Learned estimates of DFT results (not simulated directly):

crystal & theory & remark & result \\
\hline
zircon-type ThSiO4 (100)/cubic BaSe (100) & ML-r2SCAN+rVV10 with HSE06 band edges & - & ΔE_v (ThSiO4 relative to BaSe) -2.71 eV \\
trigonal MgAl2C2 (0001)/orthorhombic MoO3 (100) & ML-r2SCAN+rVV10 with HSE06 band edges & - & ΔE_v (MgAl2C2 relative to MoO3) 2.67 eV \\
post-perovskite CaPtO3 (010)/cuprite Cu2O (110) & ML-r2SCAN+rVV10 with HSE06 band edges & - & ΔE_v (CaPtO3 relative to Cu2O) -0.80 eV \\
P21/c Ca3WO6(010) on I-42m Cu2HgSiTe4(110) & ML-r2SCAN+rVV10 with HSE06 band edges & - & ΔE_v (Ca3WO6 relative to Cu2HgSiTe4) -3.01 eV \\
tetragonal GeO2 (100)/cubic PrN (100) & ML-r2SCAN+rVV10 with HSE06 band edges & 4f levels left out & ΔE_v (GeO2 relative to PrN) -3.62 eV \\
Imma SiB3(110) on I-42m Zr3GeO8(001) & ML-r2SCAN+rVV10 with HSE06 band edges & - & ΔE_v (SiB3 relative to Zr3GeO8) 3.37 eV \\
rhombohedral CuAlO2 (01-12)/tetragonal Ga2Te5 (100) & ML-r2SCAN+rVV10 with HSE06 band edges & - & ΔE_v (CuAlO2 relative to Ga2Te5) 0.07 eV \\
tetragonal Ba2CaWO6 (112)/tetragonal HgCdTe2 (001) [zincblende (100)] & ML-r2SCAN+rVV10 with HSE06 band edges & - & ΔE_v (Ba2CaWO6 relative to HgCdTe2) -2.60 eV \\
α-CaF2 (111)/6H SiC (0001)B & ML-r2SCAN+rVV10 with HSE06 band edges & - & ΔE_v (CaF2 relative to SiC) -5.00 eV \\
trigonal CaI2 (0001)/tetragonal Sr4P2O (001) & ML-r2SCAN+rVV10 with HSE06 band edges & - & ΔE_v (CaI2 relative to Sr4P2O) -3.06 eV \\
half-Heusler ZrCoBi (100)/chalcopyrite MgGeP2 (001), lattice match 2 & ML-r2SCAN+rVV10 with HSE06 band edges & - & ΔE_v (ZrCoBi relative to MgGeP2) 0.28 eV \\
cubic SnF3 (100)/chalcopyrite MgGeAs2 (001) & ML-r2SCAN+rVV10 with HSE06 band edges & - & ΔE_v (SnF3 relative to MgGeAs2) -2.51 eV \\